Pr17Dy6ScO36 [P1] | ML-HSE06 | ion-clamped dielectric constant: 3.71
La2LuSbS5 [Ima2] | ML-r2SCAN | ion-clamped dielectric constant: 9.3
O6 Ra2 Sr1 Te1 [Fm-3m] | ML-r2SCAN | electronic contribution to the dielectric constant from r2SCAN: 3.67
F8 Ga1 Li5 [P4_332] | ML-r2SCAN | electronic contribution to the dielectric constant from r2SCAN: 1.98
Bi5 P1 S6 [C2/m] | ML-r²SCAN and r²SCAN+rVV10 | ion-clamped dielectric constant: 17.5
SrAcGaZrS6 [P21/m] | ML-PBE0 | ion-clamped dielectric constant: 6.04
Cd3SeS2O12 [R32] | ML-HSE06, on the structure from r²SCAN | HSE06 electronic dielectric constant: 3.02
Cu2 Ni1 O3 [C2/c] | ML-HSE06, on the structure from r²SCAN+U | HSE06 electronic dielectric constant: 5.68
Ge1 Se1 Te1 [P-1] | ML-r2SCAN | electronic contribution to the dielectric constant from r2SCAN: 8.1
La1 Mo1 S12 Ta3 W2 [P-1] | ML-r²SCAN and r²SCAN+rVV10 | ion-clamped dielectric constant: 10.8
Ca1 Gd10 O28 Ti6 [C2/c] | ML-HSE06, on the structure from r²SCAN | ion-clamped dielectric constant: 4.41
Ca3Mn2O9 [P-1] | ML-HSE06, on the structure from r²SCAN | HSE06 electronic dielectric constant: 4.01
As10 Ge1 Si6 Sn1 [P2/m] | ML-r2SCAN | electronic contribution to the dielectric constant from r2SCAN: 10.1
Ag1 Rb1 Te3 Zr1 [P2_1/m] | ML-r2SCAN | electronic contribution to the dielectric constant from r2SCAN: 9.0
Ni1 O12 Os2 Sr6 [C2/m] | ML-HSE06 | ion-clamped dielectric constant: 4.60
SrLi2Lu2Te5 [I4/mmm] | ML-r²SCAN and r²SCAN+rVV10 | ion-clamped dielectric constant: 7.27